Estimates, from a fitted model

ML-estimated band-gap energy [eV]
Cs2Sn0.9Pb0.1I4Br2: 1.5
GeLiS4Tl3: 2.2
Cs2NaAlCl6: 7.1
Sm6Dy4Zn3Se12S6: 2.0
Ag0.25Na0.75F (space group Fm-3m): 5.3
Mg0.19Mn0.81GeN2: 2.8
Ni0.1Zn0.9Br2O6: 4.2
GaAg4SbSe5: 1.4
Mg0.04Zn0.96Te: 2.3
Cd2Re0.6Ca1.4O7: 2.6
AlTlTe2 (space group I4/mcm): 1.2
K4PbSe3: 1.9
NaHgAsSe4: 1.9
Ga2S1.8Se1.2: 2.7
Nd2Hf2S7: 1.5
Fe6Bi3IN5: 0.69